Surrogate-model predictions

[ML-r2SCAN+rVV10] Im-3m Na(100) on Pmmn CuTe(001): separation work = 0.96 J/m^2